A Se atom occupying a H lattice site (Se$_\text{H}$) in Sr$_2$OsH$_6$ (space group Fm$\bar{3}$m, #225) (at the chemical potential limit most favorable to the defect) was studied in ML-r2SCAN with HSE06 band edges (remark: further charges may be stable), where its formation energy with Fermi level in mid gap equals 2.60 eV.